Calculated results with some random noise added

Calculations on the Si_Al-Si_Al complex in wurtzite AlN with approximate HSE06 yield a binding energy with the Fermi level at mid-gap of -0.59 eV.
With approximate HSE06, we obtain for a complex of the Mg_Ti substitutional defect and substitutional Na on the Sr site at nearest-neighbour separation in antiferrodistortive SrTiO3 (remark: sensitive to the host's soft mode; the perfect host can distort, which the reference lacks; the host may rearrange around Mg_Ti–Na_Sr(0); the host may rearrange around Mg_Ti(0)) a defect-pair binding energy for Mg_Ti(0) + Na_Sr(-1) + h⁺ → Mg_Ti–Na_Sr(0) of 0.46 eV.
With approximate HSE06, we obtain for an empty O lattice site immediately neighbouring the Hf monovacancy in monoclinic HfO2 (remark: v_Hf(-4) may not be converged) a binding energy evaluated at mid-gap of 3.59 eV.
Calculations on the 1NN complex of Hf on the Si sublattice with Hf on the Si sublattice in beta-Si3N4 (space group P63/m) with approximate HSE06 yield a binding energy (positive if they attract) (Hf_Si(0) + Hf_Si(0) → Hf_Si–Hf_Si(0)) of 0.48 eV.